Estimates, from a fitted model

Table. ML-estimated melting temperature [K].
Rb5NdZn2F12, 1100
Rb3ScBr6, 950
ZrN3, 1600
ScMnC2, 2200
PbSe2Cl6, 460
Li2KSb, 1100
Sr3Tl5, 1000
NaFeO8Br4, 600
Dy6Co(GeS7)2, 1600
AgBiTe0.12P2Se5.88, 830
antimony(V) fluoride, 370
aluminium monotelluride, 1200
TlCd2Cl3, 660
Cs6Eu2Mg3H16, 810
TlPbBr5, 510
Nb3CoSi, 2000
Rb2SnAs2Se6 (P-3), 760
TbIn3Ga2S9, 1200
Sc2Au, 1600
Na5S3, 1300
SbIO (#62), 740
VBr3O, 390
HReO4, 510
Zr6Co5, 1400
Zn2O, 1200